ML-hybrid DFT (HSE06) gives a-Mg0.78Si0.22O1.22 (remark: a learned potential made the glass) an estimated band gap including tail states of 4.83 eV.
ML-r²SCAN+U predicts that triclinic CuMg3Br8 in P1, no. 1 has a shear modulus of 8.2 GPa.